{"compound": "Rh(111) on MgTiO3(10−14) (ilmenite structure)", "method": "ML-r²SCAN+rVV10", "remark": "this method failed a lab check", "work of separation [J/m2]": 1.26}